## film of ruthenium(0001) on vanadium carbide (001)
ML-r2SCAN+rVV10 results
remark: this method failed a lab check
ideal work of separation (W_sep): 3.7 J m⁻²

## film of cobalt(0001) on titanium monosilicide (110)
ML-r2SCAN+rVV10 results
remark: this method failed a lab check
ideal work of separation (W_sep): 3.5 J m⁻²

## film of tungsten(110) on B-terminated aluminum diboride (10−14)
ML-r2SCAN+rVV10 results
remark: this method failed a lab check
ideal work of separation (W_sep): 4.3 J m⁻²

## film of cobalt(0001) on lanthanum oxide (0001)
ML-r2SCAN+rVV10 results
remark: this method failed a lab check
ideal work of separation (W_sep): 1.2 J m⁻²

## film of molybdenum(110) on titanium monoboride (101)
ML-r2SCAN+rVV10 results
remark: this method failed a lab check
ideal work of separation (W_sep): 4.7 J m⁻²

## film of scandium trialuminide (111) on barium fluoride (111)
ML-r2SCAN+rVV10 results
remark: this method failed a lab check
ideal work of separation (W_sep): 0.6 J m⁻²

## film of sodium(110) on hafnium silicate (101)
ML-r2SCAN+rVV10 results
remark: this method failed a lab check
ideal work of separation (W_sep): 1.1 J m⁻²

## film of strontium(111) on yttrium fluoride (001)
ML-r2SCAN+rVV10 results
remark: this method failed a lab check
ideal work of separation (W_sep): 0.8 J m⁻²

## film of lanthanum(111) on yttrium fluoride (111)
ML-r2SCAN+rVV10 results
remark: this method failed a lab check
ideal work of separation (W_sep): 1.0 J m⁻²

## film of silver(111) on zirconium carbide (001)
ML-r2SCAN+rVV10 results
remark: this method failed a lab check
ideal work of separation (W_sep): 1.7 J m⁻²

## film of nickel monoaluminide (110) on sodium fluoride (110)
ML-r2SCAN+rVV10 results
remark: this method failed a lab check
ideal work of separation (W_sep): 0.7 J m⁻²

## Tl(0001) on RuSi(110) (caesium chloride structure)
ML-r2SCAN+rVV10 results
remark: this method failed a lab check
ideal work of separation (W_sep): 1.4 J m⁻²